{"formula": "Zn3P2", "sg": "P31m", "xc": "ML-HSE06", "predicted bandgap energy [eV]": 0.9}
{"formula": "triclinic C36H42O2", "sg": "P-1", "xc": "ML-GW (G0W0 from r2SCAN)", "predicted bandgap energy [eV]": 4.7}
{"formula": "Rb8SrCaW4ReO20(AsO4)", "sg": "R3", "xc": "ML-HSE06", "predicted bandgap energy [eV]": 4.2}
{"formula": "triclinic RbSiS3", "sg": "P-1", "xc": "ML-HSE06", "predicted bandgap energy [eV]": 3.4}
{"formula": "NbMn2Se4O2", "sg": "P3m1", "xc": "ML-HSE06", "predicted bandgap energy [eV]": 0.0}
{"formula": "monoclinic BaSi4O9", "sg": "C2/m", "xc": "ML-HSE06", "predicted bandgap energy [eV]": 6.5}
{"formula": "monoclinic CdPdH2F8", "sg": "C2/m", "xc": "ML-HSE06", "predicted bandgap energy [eV]": 3.9}
{"formula": "orthorhombic Ba3Zr2O7", "sg": "Cmc21", "xc": "ML-HSE06", "predicted bandgap energy [eV]": 5.1}
{"formula": "rhombohedral RbScSeS", "sg": "R3m", "xc": "ML-HSE06", "predicted bandgap energy [eV]": 2.4}
{"formula": "ZnHgMo2Se7", "sg": "P3m1", "xc": "ML-HSE06", "predicted bandgap energy [eV]": 1.2}
{"formula": "Cs2Zn3SiP4", "sg": "I4/mmm", "xc": "ML-HSE06", "predicted bandgap energy [eV]": 0.8}
{"formula": "orthorhombic Tb16C4Se9O3", "sg": "Pmm2", "xc": "ML-HSE06", "remark": "4f levels left out", "predicted bandgap energy [eV]": 0.0}
{"formula": "cubic GeWO4", "sg": "P213", "xc": "ML-HSE06", "predicted bandgap energy [eV]": 5.0}
{"formula": "cubic K2UTaO6", "sg": "Fm-3m", "xc": "ML-HSE06", "predicted bandgap energy [eV]": 3.7}
{"formula": "Al2(CN2)3", "sg": "R-3c", "xc": "ML-HSE06", "predicted bandgap energy [eV]": 4.1}
{"formula": "cubic RbBaBr3", "sg": "Pm-3m", "xc": "ML-HSE06", "predicted bandgap energy [eV]": 4.9}
{"formula": "cubic Sr2ZnUO6", "sg": "Fm-3m", "xc": "ML-HSEsol", "predicted bandgap energy [eV]": 3.7}
{"formula": "tetragonal Ba4TiSn3O12", "sg": "P4/mmm", "xc": "ML-G0W0 with spin-orbit coupling", "predicted bandgap energy [eV]": 3.9}
{"formula": "tetragonal GdMgAlSnN4", "sg": "I-4", "xc": "ML-HSE06", "predicted bandgap energy [eV]": 3.0}
{"formula": "monoclinic Bi2Br4", "sg": "P21/c", "xc": "ML-DD-RSH-CAM", "predicted bandgap energy [eV]": 2.1}
{"formula": "NaNi(SGa4)F·2H2O", "sg": "P21/m", "xc": "ML-HSE06", "predicted bandgap energy [eV]": 1.9}
{"formula": "TlY5S8", "sg": "C2/m", "xc": "ML-HSE06", "predicted bandgap energy [eV]": 2.9}
{"formula": "monoclinic NaY7NbH7O17", "sg": "P21/m", "xc": "ML-HSE06", "predicted bandgap energy [eV]": 5.0}
{"formula": "trigonal Y4O4NF", "sg": "P-3m1", "xc": "ML-HSE06", "predicted bandgap energy [eV]": 3.6}
{"formula": "monoclinic Pr2SbNbO8", "sg": "C2", "xc": "ML-HSE06", "remark": "4f levels left out", "predicted bandgap energy [eV]": 4.6}
{"formula": "tetragonal Rb3BO3 (rubidium orthoborate)", "sg": "I-42m", "xc": "ML-HSE06", "predicted bandgap energy [eV]": 3.8}
{"formula": "monoclinic BaGa2I8", "sg": "C2/m", "xc": "ML-G0W0 with spin-orbit coupling", "predicted bandgap energy [eV]": 3.9}
{"formula": "orthorhombic Cs2HgBeZnSnSb4", "sg": "C222", "xc": "ML-HSE06", "predicted bandgap energy [eV]": 0.3}
{"formula": "monoclinic BaIn2F8", "sg": "C2/m", "xc": "ML-HSE06", "predicted bandgap energy [eV]": 6.2}
{"formula": "monoclinic Ba2YNbO6 (BYNO)", "sg": "C2/m", "xc": "ML-HSE06", "predicted bandgap energy [eV]": 4.6}
{"formula": "Sn3SbF9", "sg": "Pbcm", "xc": "ML-HSE06", "predicted bandgap energy [eV]": 4.6}
{"formula": "NaInSb3As", "sg": "Pnma", "xc": "ML-HSE06", "predicted bandgap energy [eV]": 0.7}